Formula, Space group, Functional, Mean acoustic wave velocity [km/s]
FeCu2YBa2O7, Pmmm, ML-r²SCAN+U, 3.58